At the ML-r²SCAN level, tetragonal As2Ir2Tb (105) in I4/mmm, #139 shows a work function of 3.97 eV.